Estimated by a model fitted to DFT

formula; system; functional; association energy for Zr_{Hf}⁰ + Li_{i}⁰ → (Zr_{Hf}–Li_{i})⁰ (positive = bound) [eV]
ferroelectric orthorhombic hafnium(IV) oxide; Zr_{Hf}-Li_{i} associate; estimated HSE06 hybrid DFT; 0.29